Properties predicted by machine learning (not simulated directly).

| Formula | Theory | Remark | Result |
|---|---|---|---|
| NdO1.29N0.14/SiGe stack | ML-r²SCAN with hybrid band edges | a learned potential made the glass; this method failed a lab check; 4f levels left out | conduction-edge offset (Nd1O1.29N0.14 relative to SiGe) 1.60 eV |
| amorphous Al0.8Ti0.2O1.6 on monolayer WSe2 | ML-r²SCAN with hybrid band edges | a learned potential made the glass; this method failed a lab check | conduction-edge offset (Al0.8Ti0.2O1.6 relative to WSe2) 0.80 eV |
| Ta0.7Si0.3O2.35/GaN stack | ML-r²SCAN with hybrid band edges | a learned potential made the glass; this method failed a lab check | conduction-edge offset (Ta0.7Si0.3O2.35 relative to GaN) 1.56 eV |
| AlScO3/InGaAs2 stack | ML-r²SCAN with hybrid band edges | a learned potential made the glass; this method failed a lab check | conduction-edge offset (AlScO3 relative to InGaAs2) 3.06 eV |
| Zr0.6La0.4O1.54N0.17/GaN stack | ML-r²SCAN with hybrid band edges | a learned potential made the glass; this method failed a lab check | conduction-edge offset (Zr0.6La0.4O1.54N0.17 relative to GaN) 1.42 eV |
| Ti0.8Zn0.2O1.8/GaN stack | ML-r²SCAN with hybrid band edges | a learned potential made the glass; this method failed a lab check | conduction-edge offset (Ti0.8Zn0.2O1.8 relative to GaN) 0.77 eV |
| Ti0.6Si0.4O2/GaAs stack | ML-r²SCAN with hybrid band edges | a learned potential made the glass; this method failed a lab check | conduction-edge offset (Ti0.6Si0.4O2 relative to GaAs) 1.27 eV |
| MgSiO3/GaN stack | ML-r²SCAN with hybrid band edges | a learned potential made the glass; this method failed a lab check | conduction-edge offset (MgSiO3 relative to GaN) 3.03 eV |
| Ti0.9Al0.1O1.42N0.35/AlGaAs2 stack | ML-r²SCAN with hybrid band edges | a learned potential made the glass; this method failed a lab check | conduction-edge offset (Ti0.9Al0.1O1.42N0.35 relative to AlGaAs2) -0.28 eV |
| Be0.5Si0.5O1.29N0.14/GaN stack | ML-r²SCAN with hybrid band edges | a learned potential made the glass; this method failed a lab check | conduction-edge offset (Be0.5Si0.5O1.29N0.14 relative to GaN) 3.69 eV |
| amorphous Si0.9Hf0.1S2 on monolayer MoTe2 | ML-r²SCAN with hybrid band edges | a learned potential made the glass; this method failed a lab check | conduction-edge offset (Si0.9Hf0.1S2 relative to MoTe2) 1.28 eV |
| amorphous Ba2Ga2O5 on monolayer WSe2 | ML-r²SCAN with hybrid band edges | a learned potential made the glass; this method failed a lab check | conduction-edge offset (Ba2Ga2O5 relative to WSe2) 2.09 eV |
| TaNdO4/GaSb stack | ML-r²SCAN with hybrid band edges | a learned potential made the glass; this method failed a lab check; 4f levels left out | conduction-edge offset (TaNdO4 relative to GaSb) 2.00 eV |
| amorphous ZrO2 on AlGaAs2 | ML-r²SCAN with hybrid band edges | a learned potential made the glass; this method failed a lab check | conduction-edge offset (ZrO2 relative to AlGaAs2) 0.75 eV |
| LuO1.29N0.14/GaN stack | ML-r²SCAN with hybrid band edges | a learned potential made the glass; this method failed a lab check | conduction-edge offset (Lu1O1.29N0.14 relative to GaN) 1.20 eV |
| amorphous Lu0.6Ga0.4O1.09N0.27 on GaN | ML-r²SCAN with hybrid band edges | a learned potential made the glass; this method failed a lab check | conduction-edge offset (Lu0.6Ga0.4O1.09N0.27 relative to GaN) 0.83 eV |
| amorphous Zr0.8Dy0.2O1.9 on GaAs | ML-r²SCAN with hybrid band edges | a learned potential made the glass; this method failed a lab check; 4f levels left out | conduction-edge offset (Zr0.8Dy0.2O1.9 relative to GaAs) 1.63 eV |
| Si0.7Sc0.3O1.59N0.18/monolayer WS2 stack | ML-r²SCAN with hybrid band edges | a learned potential made the glass; this method failed a lab check | conduction-edge offset (Si0.7Sc0.3O1.59N0.18 relative to WS2) 2.25 eV |
| Si0.9Ga0.1O1.42N0.35/monolayer WSe2 stack | ML-r²SCAN with hybrid band edges | a learned potential made the glass; this method failed a lab check | conduction-edge offset (Si0.9Ga0.1O1.42N0.35 relative to WSe2) 1.71 eV |
| amorphous Al0.5Y0.5O1.29N0.14 on GaN | ML-r²SCAN with hybrid band edges | a learned potential made the glass; this method failed a lab check | conduction-edge offset (Al0.5Y0.5O1.29N0.14 relative to GaN) 1.76 eV |
| amorphous La0.9Be0.1O1.45 on GaN | ML-r²SCAN with hybrid band edges | a learned potential made the glass; this method failed a lab check | conduction-edge offset (La0.9Be0.1O1.45 relative to GaN) 1.75 eV |
| amorphous Dy0.8Zn0.2O1.4 on 4H-SiC | ML-r²SCAN with hybrid band edges | a learned potential made the glass; this method failed a lab check; 4f levels left out | conduction-edge offset (Dy0.8Zn0.2O1.4 relative to 4H-SiC) -0.46 eV |
| Si0.8In0.2O1.9/GaN stack | ML-r²SCAN with hybrid band edges | a learned potential made the glass; this method failed a lab check | conduction-edge offset (Si0.8In0.2O1.9 relative to GaN) 1.69 eV |
| Ti0.6La0.4O1.1N0.47/4H-SiC stack | ML-r²SCAN with hybrid band edges | a learned potential made the glass; this method failed a lab check | conduction-edge offset (Ti0.6La0.4O1.1N0.47 relative to 4H-SiC) -0.46 eV |